Crystal, Space group, Functional, Remark, Result
Ru2Sr2GeN, "Immm, No. 71", ML-r2SCAN, -, elastic constant C12 62 GPa
amorphous N21Ge42H37 at 2.031 g/cm³, -, ML-r²SCAN with HSE06's shift, a learned potential made the glass; this method failed a lab check, index of refraction (n) for 633 nm light 2.57
Hf3La4O12, "P-1, No. 2", ML-r2SCAN, -, lateral contraction ratio ν 0.31
Al9Co3U2, "Cmcm, No. 63", ML-r2SCAN, -, electronic DOS g(EF) 0.39 per eV per atom
Ag4ScMg4Lu3Se12, "P-1, No. 2", ML-r2SCAN, -, elastic constant C44 28 GPa
Ga2CaS4, "Cccm, No. 66", ML-r2SCAN, -, elastic constant C11 116 GPa
RbAlCO3, C2/m, ML-r²SCAN shifted to the HSE06 gap, -, optical anisotropy Δn in the long-wavelength limit 0.08
AuSnIn6Nb6Mg, "Pm-3, No. 200", ML-r2SCAN, -, "ε″ (interband, 0.5 eV) 64"